{"formula": "rhombohedral Sc-Ir-Cu-Pd compound Sc4IrCu2Pd", "sg": "R-3m, rhombohedral", "xc": "ML-DFT (r2SCAN)", "dip reflectivity R_dip [%]": 29.3}
{"formula": "tetragonal Mg-Mn-Al-Ir compound MgMn3Al4Ir2", "sg": "P4/mmm, tetragonal", "xc": "ML-DFT (r2SCAN)", "Fermi-surface rms average of vF [×10⁵ m/s]": 4.06}
{"formula": "monoclinic Sr-Pt-Pd-Bi compound SrPtPdBi2", "sg": "P21/m, monoclinic", "xc": "ML-DFT (r2SCAN)", "dip reflectivity R_dip [%]": 35.4}
{"formula": "hexagonal beryllium selenide BeSe", "sg": "P63mc, hexagonal", "xc": "ML-r²SCAN+rVV10 shifted to the HSE06 gap", "predicted absorption onset energy minus bandgap [eV]": 1.383}